A fitted model's guesses for materials that may not exist

monoclinic Ba₆Cu₂N (P2₁/c, No. 14) by ML-r²SCAN, quasi-harmonic to first order → r2SCAN-calculated average linear thermal expansivity at T = 300 K 18.0 ×10⁻⁶ K⁻¹